Estimates, from a fitted model

# ML-estimated Debye temperature [K]; ML-estimated bulk modulus B [GPa]; ML-estimated heat conductivity [W m⁻¹ K⁻¹]; ML-estimated energy of formation [eV/atom]; ML-estimated highest phonon frequency [cm⁻¹]
Cr<sub>2</sub>Sn<sub>7</sub>Os<sub>2</sub>, 258 111 4.67 -0.04 238
Sr0.985Ba0.007VS0.15O2.76, 523 156 2.37 -2.92 718
BaCoGe<sub>3</sub>, 299 71 17.5 -0.44 248
Ru<sub>2</sub>SiSrTi, 300 91 9.5 -0.61 404
Al<sub>0.75</sub>In<sub>0.25</sub>P, 438 82 17.7 -0.65 447
orthorhombic Co<sub>3</sub>H<sub>2</sub>CSO<sub>8</sub> (No. 62), 442 72 2.17 -1.35 2381
LaIn<sub>3</sub>Pt, 207 80 24.7 -0.75 184
Ho<sub>0.6</sub>La<sub>2.4</sub>Pd<sub>20</sub>As<sub>6</sub>, 233 132 13.9 -0.66 239
W<sub>4</sub>Si<sub>20</sub>Sb, 572 160 16.4 -0.16 451
La<sub>3</sub>ZrP<sub>5</sub>, 319 83 6.9 -1.56 347
Re<sub>0.86</sub>Rh<sub>0.14</sub>, 419 358 44.3 -0.13 193
Ta<sub>3.99</sub>Mn<sub>0.01</sub>Rh, 263 222 23.1 -0.25 221
Ba<sub>2</sub>CrFePO<sub>3</sub>, 339 82 2.90 -2.18 603
Mg2CuSn, 312 57 63 -0.18 254
orthorhombic YbPd<sub>2</sub> (No. 63), 210 129 22.1 -0.84 200
SrPtP, 259 100 10.5 -1.17 341